## Cd8Ga8As8OS7 (P1, triclinic)
ML-r2SCANh results
energy of formation: -0.64 eV per atom